Estimated by a model fitted to DFT

corundum (Al2O3), P atom occupying an Al lattice site next to a C atom occupying an Al lattice site (P_Al–C_Al)
functional: ML-predicted hybrid DFT (HSE06)
binding energy (positive if they attract) (C_Al(-3) + P_Al(0) → C_Al–P_Al(-3)): 3.23 eV

o-HfO2 [Pca21, No. 29], Na in an interstitial position next to a Mg atom occupying a Hf lattice site (Na_i–Mg_Hf)
functional: ML-predicted hybrid DFT (HSE06)
binding energy (positive if they attract) (Mg_Hf(0) + Na_i(+1) → Mg_Hf–Na_i(+1)): 0.65 eV

4H-SiC [P63mc], N on C's site next to Sr on C's site
functional: ML-estimated hybrid DFT (HSE06)
binding energy (positive if they attract) (N_C(+1) + Sr_C(0) → N_C–Sr_C(+1)): 0.89 eV